Task: estimate the ML model of a learned potential result for GeSbS glass (atomic ratio Ge:Sb:S = 12:13:75).
Answer: mass density 2.9 g/cm^3

Task: estimate the ML model of a learned potential result for SbSeS glass (atomic ratio Sb:Se:S = 35:48:17).
Answer: mass density 4.9 g/cm^3

Q: What does an ML model of a learned potential give for Si–Y–Al–O–N glass (18.3 at.% Si, 13 at.% Y, 9.3 at.% Al, 38 at.% O and 21.4 at.% N)?
A: The mass density is 3.7 g/cm^3.

Q: What does an ML model of a learned potential give for amorphous Si23Ge5Te27Se45?
A: The mass density is 3.8 g/cm^3.

Q: What does an ML model of a learned potential give for Al27.3La5.9Y4.4Si2O60.4 glass?
A: The mass density is 3.8 g/cm^3.

Task: estimate the ML model of a learned potential result for GeSiTeS glass (atomic ratio Ge:Si:Te:S = 6:15:68:11).
Answer: mass density 4.6 g/cm^3

Task: estimate the ML model of a learned potential result for Si–Mg–O–N glass (26.9 at.% Si, 12.7 at.% Mg, 48.3 at.% O and 12.1 at.% N).
Answer: mass density 2.6 g/cm^3

Task: estimate the ML model of a learned potential result for Si23.6La9.2Y2.5O64.7 glass.
Answer: mass density 3.6 g/cm^3

Q: What does an ML model of a learned potential give for amorphous Ge84La12Ta4 oxynitride with 9% N?
A: The mass density is 4.1 g/cm^3.

Task: estimate the ML model of a learned potential result for amorphous Si57Y34Mg9 oxynitride with 39% N.
Answer: mass density 3.7 g/cm^3

Task: estimate the ML model of a learned potential result for amorphous Ga32Sb68.
Answer: mass density 5.5 g/cm^3

Task: estimate the ML model of a learned potential result for Si28.5La4.5Al1.4O65.7 glass.
Answer: mass density 2.7 g/cm^3